1. 1L-PtS₂ in contact with Ni (111): ML-r2SCAN+rVV10 with HSE06 band edges (remark: this method failed a lab check) electron barrier height 1.24 eV
2. 1L-SnSe₂ in contact with Rh (100): ML-r2SCAN+rVV10 with HSE06 band edges (remark: this method failed a lab check) electron barrier height 0.26 eV
3. monolayer GaSe on NbN(100): ML-r2SCAN+rVV10 with HSE06 band edges (remark: this method failed a lab check) electron barrier height 0.38 eV
4. 1L-SnSe₂ in contact with TiSe₂: ML-r2SCAN+rVV10 with HSE06 band edges (remark: this method failed a lab check) electron barrier height 0.40 eV
5. 1L-InSe in contact with Ag (111): ML-r2SCAN+rVV10 with HSE06 band edges (remark: this method failed a lab check) electron barrier height 0.14 eV
6. monolayer HfS2 on ZrTe2: ML-r2SCAN+rVV10 with HSE06 band edges (remark: this method failed a lab check) electron barrier height 0.29 eV
7. monolayer SnS on NiSi2(111): ML-r2SCAN+rVV10 with HSE06 band edges (remark: this method failed a lab check) electron barrier height 1.02 eV
8. 1L-BiOBr in contact with Cd (101̄0): ML-r2SCAN+rVV10 with HSE06 band edges (remark: this method failed a lab check) electron barrier height -0.39 eV
9. 1L-PtS₂ in contact with Al (100): ML-r2SCAN+rVV10 with HSE06 band edges (remark: this method failed a lab check) electron barrier height 1.09 eV
10. 1L-WS₂ in contact with Nb (100): ML-r2SCAN+rVV10 with HSE06 band edges (remark: this method failed a lab check) electron barrier height 0.69 eV
11. 1L-ZrSe₂ in contact with Os (0001): ML-r2SCAN+rVV10 with HSE06 band edges (remark: this method failed a lab check) electron barrier height 0.39 eV
12. 1L-α-In₂Se₃ (octahedral In down) in contact with IrO₂ (110): ML-r2SCAN+rVV10 with HSE06 band edges (remark: this method failed a lab check) electron barrier height 0.13 eV